| compound | space group | case | functional | remark | result |
|---|---|---|---|---|---|
| ScZrTa3C5 | No. 160 | neutral tantalum vacancy, μ_Ta at the Ta-rich limit | ML-r²SCAN | - | formation enthalpy 5.91 eV |
| P63/mmc Nb2GaC(0001) on Cmc21 Ag2GeS3(100) | - | - | ML-r2SCAN+rVV10 with HSE06 band edges | this method failed a lab check | ΦBn 0.64 eV |
| NaBa2BiO | No. 123 | - | ML-r²SCAN | - | predicted energy gap 0.15 eV |
| Si6Se4O17 | No. 36 | - | ML-r2SCAN and r2SCAN+rVV10 | - | static dielectric constant 5.46 |
| Y2NbBi(102) surface | No. 131 | - | ML-DFT-LDA | - | work function Φ 3.47 eV |
| 1L-BiOCl contacted by ZrSiS | - | - | ML-r2SCAN+rVV10 | - | unrelaxed work of separation W_sep 0.23 J m⁻² |
| Si33.2P4.5O31.1N31.1 glass | - | - | ML-r2SCAN+rVV10 | a learned potential made the glass | mass density (ρ) 2.74 g/cm^3 |
| Ba(110) in contact with LaAlO3(10−10) (rhombohedral perovskite type) | - | - | ML-r2SCAN+rVV10 with HSE06 band edges | - | ΦBn 0.73 eV |
| VSi2(20-1) surface | No. 12 | - | ML-r²SCAN | - | work function Φ 4.61 eV |
| Mg2MnRuN4(102) surface | No. 119 | - | an ML model of the study of adsorption in HSE06 (starting from r2SCAN's structures) | - | HSE06 adsorption energy of O 0.61 eV |
| Hg0.375Cd0.5Mg0.125S0.1875Se0.25Te0.5625/ZnTe heterojunction grown on GaSb(001) | - | - | ML-HSE06+SOC | this method failed a lab check | VBO (Hg0.375Cd0.5Mg0.125S0.1875Se0.25Te0.5625 relative to ZnTe) -0.10 eV |
| Gd2O(AsO4) | No. 2 | hydrogen interstitial | ML-DD-RSH-CAM | further charges may be stable | (-/0) acceptor level above the valence band 3.84 eV |
| La2O3 | No. 206 | platinum substitutional on oxygen | ML-r2SCAN with HSE06 band edges | further charges may be stable | (-/0) acceptor level above the valence band 3.06 eV |
| KLi4Be8As2P5 | P-1 | temperature: 300 | ML-r²SCAN | - | average lattice thermal conductivity κL at 300 K without isotope scattering (Boltzmann transport equation, r2SCAN) 5.0 W/(m K) |
| Yb2Ti3CuGeO12 | No. 140 | - | ML-r2SCAN+U | - | formation energy -2.95 eV atom⁻¹ |
| ScB12–GaAs(001) interface | - | - | ML-r2SCAN with HSE06 band edges | this method failed a lab check | ΦBn 0.41 eV |
| Sr3PbS4 | No. 166 | arsenic substitutional on sulfur | an ML model of the study of a defect (r2SCAN, against HSE06's band edges, with one trapped carrier's self-interaction removed) | further charges may be stable | energy of formation of the defect with the Fermi energy at the gap centre, in the growth limit that favours it 0.79 eV |
| lanthanum tungsten oxide glass (La0.53W0.47O2.205) | - | - | ML-r²SCAN | a learned potential made the glass | total dielectric constant (electronic + ionic) 16.0 |
| Cs8Na3Gd3ThF24 | No. 4 | - | ML-r²SCAN | - | hole effective mass 45 m₀ |
| Os(0001) in contact with YF3(010) (β-YF3 type) | - | - | ML-r2SCAN+rVV10 | this method failed a lab check | work of separation 0.49 J m⁻² |
| pyrochlore Gd2Sn2O7(110)/M'-type GdTaO4(001) heterojunction | - | - | ML-r2SCAN+rVV10 with HSE06 band edges | 4f levels left out | VBO (Gd2Sn2O7 relative to GdTaO4) 0.09 eV |
| YF3 | No. 221 | fluorine vacancy | ML-r2SCAN with HSE06 band edges | further charges may be stable | (0/+) donor level above the valence band 7.25 eV |
| silicon calcium magnesium oxide glass (Si0.72Ca0.21Mg0.07O1.72) | - | - | ML-r2SCAN+rVV10 | a learned potential made the glass | energy of formation from the elements -3.07 eV atom⁻¹ |
| Cs6Rb6Te5W4Se9 | P21 | - | ML-r2SCAN+rVV10 | - | hole effective mass 8.9 m₀ |